Learned estimates of DFT results for materials that may not exist (not first-principles results).

ML-DFT (r2SCAN) predicts that an amorphous SiO$_{2}$/HfO$_{2}$ stack with an oxide layer whose cations are 75% tantalum and 25% boron (remark: a learned potential made the glass; this method failed a lab check; the HfO2 is largely crystalline) has a threshold shift of -0.211 V.
ML-DFT (r2SCAN) predicts that an amorphous SiO$_{2}$/HfO$_{2}$ stack with an oxide layer whose cations are 75% bismuth and 25% magnesium (remark: a learned potential made the glass; this method failed a lab check; the HfO2 is largely crystalline) has a threshold shift of -0.658 V.
ML-DFT (r2SCAN) predicts that an amorphous SiO$_{2}$/HfO$_{2}$ stack with an oxide layer whose cations are 75% actinium and 25% yttrium (remark: a learned potential made the glass; this method failed a lab check; the HfO2 is largely crystalline) has a threshold shift of -0.562 V.
ML-DFT (r2SCAN) gives an amorphous SiO$_{2}$/HfO$_{2}$ stack with an oxide layer whose cations are 50% indium and 50% niobium (remark: a learned potential made the glass; this method failed a lab check; the HfO2 is largely crystalline) a threshold shift of -0.139 V.
ML-DFT (r2SCAN) gives an amorphous SiO$_{2}$/HfO$_{2}$ stack with an oxide layer whose cations are 50% calcium and 50% lanthanum (remark: a learned potential made the glass; this method failed a lab check; the HfO2 is largely crystalline) a threshold shift of -0.789 V.
ML-DFT (r2SCAN) gives amorphous SiO2/HfO2 with an oxide layer of 50% La and 50% P (remark: a learned potential made the glass; this method failed a lab check; the HfO2 is largely crystalline) a threshold shift of -0.490 V.
ML-DFT (r2SCAN) predicts that an amorphous SiO$_{2}$/HfO$_{2}$ stack with an oxide layer whose cations are 75% zirconium and 25% vanadium (remark: a learned potential made the glass; this method failed a lab check; the HfO2 is largely crystalline) has a threshold shift of -0.144 V.
ML-DFT (r2SCAN) predicts that an amorphous SiO$_{2}$/HfO$_{2}$ stack with an oxide layer whose cations are 50% europium and 50% lithium (remark: a learned potential made the glass; this method failed a lab check; the HfO2 is largely crystalline) has a threshold shift of -0.695 V.
ML-DFT (r2SCAN) predicts that an amorphous SiO$_{2}$/HfO$_{2}$ stack with an oxide layer whose cations are 50% gadolinium and 50% uranium (remark: a learned potential made the glass; this method failed a lab check; the HfO2 is largely crystalline) has a threshold shift of -0.226 V.
ML-DFT (r2SCAN) predicts that an amorphous SiO$_{2}$/HfO$_{2}$ stack with an oxide layer whose cations are 75% carbon and 25% europium (remark: a learned potential made the glass; this method failed a lab check; the HfO2 is largely crystalline) has a threshold shift of -0.544 V.
ML-DFT (r2SCAN) gives an amorphous SiO$_{2}$/HfO$_{2}$ stack with an oxide layer whose cations are 75% europium and 25% molybdenum (remark: a learned potential made the glass; this method failed a lab check; the HfO2 is largely crystalline) a threshold shift of -0.334 V.
ML-DFT (r2SCAN) predicts that an amorphous SiO$_{2}$/HfO$_{2}$ stack with an oxide layer whose cations are 75% polonium and 25% strontium (remark: a learned potential made the glass; this method failed a lab check; the HfO2 is largely crystalline) has a threshold shift of -0.943 V.
ML-DFT (r2SCAN) gives amorphous SiO2/HfO2 with an oxide layer of 75% Al and 25% Hg (remark: a learned potential made the glass; this method failed a lab check; the HfO2 is largely crystalline) a threshold shift of -0.336 V.
ML-DFT (r2SCAN) gives an amorphous SiO$_{2}$/HfO$_{2}$ stack with an oxide layer whose cations are 75% ytterbium and 25% tin (remark: a learned potential made the glass; this method failed a lab check; the HfO2 is largely crystalline) a threshold shift of -0.196 V.
ML-DFT (r2SCAN) predicts that an amorphous SiO$_{2}$/HfO$_{2}$ stack with an oxide layer whose cations are 75% boron and 25% scandium (remark: a learned potential made the glass; this method failed a lab check; the HfO2 is largely crystalline) has a threshold shift of -0.187 V.
ML-DFT (r2SCAN) gives amorphous SiO2/HfO2 with an oxide layer of 75% Sc and 25% Sr (remark: a learned potential made the glass; this method failed a lab check; the HfO2 is largely crystalline) a threshold shift of -0.453 V.
ML-DFT (r2SCAN) predicts that amorphous SiO$_{2}$/HfO$_{2}$ with a dipole layer of Po oxide (3.6×10¹⁴ cations/cm²) (remark: a learned potential made the glass; this method failed a lab check; the HfO2 is largely crystalline) has a threshold shift of -0.844 V.
ML-DFT (r2SCAN) gives an amorphous SiO$_{2}$/HfO$_{2}$ stack with an oxide layer whose cations are 75% germanium and 25% beryllium (remark: a learned potential made the glass; this method failed a lab check; the HfO2 is largely crystalline) a threshold shift of 0.012 V.
ML-DFT (r2SCAN) predicts that amorphous SiO2/HfO2 with an oxide layer of 75% Al and 25% La (remark: a learned potential made the glass; this method failed a lab check; the HfO2 is largely crystalline) has a threshold shift of -0.162 V.
ML-DFT (r2SCAN) predicts that an amorphous SiO$_{2}$/HfO$_{2}$ stack with an oxide layer whose cations are 75% gadolinium and 25% neodymium (remark: a learned potential made the glass; this method failed a lab check; the HfO2 is largely crystalline) has a threshold shift of -0.485 V.
ML-DFT (r2SCAN) predicts that an amorphous SiO$_{2}$/HfO$_{2}$ stack with an oxide layer whose cations are 50% lanthanum and 50% niobium (remark: a learned potential made the glass; this method failed a lab check; the HfO2 is largely crystalline) has a threshold shift of -0.374 V.
ML-DFT (r2SCAN) gives an amorphous SiO$_{2}$/HfO$_{2}$ stack with an oxide layer whose cations are 50% indium and 50% vanadium (remark: a learned potential made the glass; this method failed a lab check; the HfO2 is largely crystalline) a threshold shift of -0.144 V.
ML-DFT (r2SCAN) predicts that an amorphous SiO$_{2}$/HfO$_{2}$ stack with an oxide layer whose cations are 75% strontium and 25% actinium (remark: a learned potential made the glass; this method failed a lab check; the HfO2 is largely crystalline) has a threshold shift of -1.047 V.
ML-DFT (r2SCAN) gives an amorphous SiO$_{2}$/HfO$_{2}$ stack with an oxide layer whose cations are 75% beryllium and 25% sodium (remark: a learned potential made the glass; this method failed a lab check; the HfO2 is largely crystalline) a threshold shift of -0.413 V.
ML-DFT (r2SCAN) gives an amorphous SiO$_{2}$/HfO$_{2}$ stack with an oxide layer whose cations are 75% tin and 25% dysprosium (remark: a learned potential made the glass; this method failed a lab check; the HfO2 is largely crystalline) a threshold shift of -0.101 V.
ML-DFT (r2SCAN) predicts that an amorphous SiO$_{2}$/HfO$_{2}$ stack with an oxide layer whose cations are 75% zirconium and 25% barium (remark: a learned potential made the glass; this method failed a lab check; the HfO2 is largely crystalline) has a threshold shift of -0.530 V.
ML-DFT (r2SCAN) predicts that an amorphous SiO$_{2}$/HfO$_{2}$ stack with an oxide layer whose cations are 75% scandium and 25% magnesium (remark: a learned potential made the glass; this method failed a lab check; the HfO2 is largely crystalline) has a threshold shift of -0.185 V.
ML-DFT (r2SCAN) predicts that an amorphous SiO$_{2}$/HfO$_{2}$ stack with an oxide layer whose cations are 50% lanthanum and 50% scandium (remark: a learned potential made the glass; this method failed a lab check; the HfO2 is largely crystalline) has a threshold shift of -0.418 V.
ML-DFT (r2SCAN) gives amorphous SiO$_{2}$/HfO$_{2}$ with a dipole layer of Hg oxide (3.6×10¹⁴ cations/cm²) (remark: a learned potential made the glass; this method failed a lab check; the HfO2 is largely crystalline) a threshold shift of -0.661 V.
ML-DFT (r2SCAN) predicts that an amorphous SiO$_{2}$/HfO$_{2}$ stack with an oxide layer whose cations are 75% phosphorus and 25% boron (remark: a learned potential made the glass; this method failed a lab check; the HfO2 is largely crystalline) has a threshold shift of -0.428 V.
ML-DFT (r2SCAN) predicts that a-SiO$_{2}$/PaO_x/a-HfO$_{2}$ (remark: a learned potential made the glass; this method failed a lab check; the HfO2 is largely crystalline) has a threshold shift of -0.213 V.
ML-DFT (r2SCAN) predicts that an amorphous SiO$_{2}$/HfO$_{2}$ stack with an oxide layer whose cations are 50% tantalum and 50% tungsten (remark: a learned potential made the glass; this method failed a lab check; the HfO2 is largely crystalline) has a threshold shift of -0.231 V.